# Output of a DFT surrogate for possibly hypothetical materials (not calculations)

TiMnAl2Zn15Ni2W in P-4m2 was studied in ML-DFT (r2SCAN), where its average sound velocity equals 3.01 km/s.